Estimated by a model fitted to DFT

1. zirconia in P2$_1$/c, As–vacancy pair moving on the O sublattice, monoclinic, 3+ charge state: ML-r²SCAN migration barrier 2.52 eV
2. 4H-SiC in P63mc, Sc on C's site next to vanadium (V, which isn't a vacancy) on Si's site: ML-HSE (remark: shallow levels aren't counted) (+/0) charge transition level below the CBM 2.01 eV